Rough figures, taken from calculations and perturbed at random.

For the yttrium-germanium pair (YZr–GeZr) in monoclinic ZrO2, approximate r2SCAN gives the metastable ε(3−/2−) − E_v as about 3.1 eV.
In this work, the metastable ε(0/+) − E_v for the carbon-boron pair (CN–BAl) in wurtzite AlN at the approximate HSE06 level is about 1.0 eV.
Q: What is the approximate r²SCAN+rVV10 work of separation per unit area for a LaB6(111) (Pm-3m)/Ba4Ta2O9(0001) (P6_3/m) junction (remark: this method failed a lab check: work of separation)? A: about 0.62 J/m2.
Going by approximate PBE0, the E_c − ε(2−/−) for the titanium-oxygen pair (TiAl–ON) in 2H-AlN (remark: at or just beyond a band edge in HSE06) should be 0.21 eV.
We report the approximate HSE06 migration barrier for 3D percolation for migration of the phosphorus interstitial in ordered zinc-blende Si0.5Ge0.5 (F-43m, -1 charge state) as 0.35 eV.
Note on the vacancy-iron pair (VN–FeGa) in wurtzite GaN (P6_3mc): binding energy of the complex for Fe_Ga^{0} + V_N^{2+} ⇌ (Fe_Ga-V_N)^{2+} (positive means attraction) with approximate r2SCAN is about 0.66 eV.
Approximate r2SCAN predicts the binding energy of the complex for La_Hf^{-} + V_O^{+} ⇌ (La_Hf-V_O)^{0} (positive means attraction) for the vacancy-lanthanum pair (VO–LaHf) in monoclinic HfO2 (P2_1/c) to be 0.9 eV.
Using approximate r²SCAN+rVV10 with HSE06 band edges, we find that the electron barrier from the substrate into the film for MoTe2(0001) (P6_3/mmc)/YI3(0001) (R-3) is about -0.68 eV.
